Estimates from a network trained on simulations (not simulated directly)

[ML-HSE06 hybrid DFT] MgO₅Te₂(110) surface (#60), from the bulk band edges: electron affinity = 3.04 eV
[ML-HSE06 hybrid DFT] MoN₃Sc(01-12) surface (#161), from the bulk band edges: electron affinity = 3.67 eV
[ML-r2SCAN meta-GGA] CaHfO3 (P-1), (001) surface, from the bulk band edges: electron affinity = 1.10 eV
[ML-HSE06 hybrid DFT] CaO₄Sb₂(001) surface (#11), from the bulk band edges: electron affinity = 2.47 eV
[ML-r2SCAN+rVV10] BiS₃Sc(102) surface (#62), from the bulk band edges: electron affinity = 4.27 eV
[ML-r2SCAN+rVV10] CdLa₂S₄(310) surface (#227), from the bulk band edges: electron affinity = 3.77 eV
[ML-r2SCAN+rVV10] S₃Sb₂(0001) surface (#164), from the bulk band edges: electron affinity = 5.15 eV
[ML-r2SCAN meta-GGA] HgBF4 (P-1), (101) surface, from the bulk band edges: electron affinity = 4.90 eV
[ML-HSE06 hybrid DFT] CdMg₃Se₄(110) surface (#107), from the bulk band edges: electron affinity = 3.68 eV
[ML-HSE06 hybrid DFT] BaF₄(103) surface (#11), from the bulk band edges: electron affinity = 5.36 eV
[ML-HSE06 hybrid DFT] Mg5V4O12 (P63mc), (21-30) surface, from the bulk band edges: electron affinity = 3.08 eV
[ML-r2SCAN meta-GGA] O₁₅Ta₄Zn₅(10-10) surface (#165), from the bulk band edges: electron affinity = 3.53 eV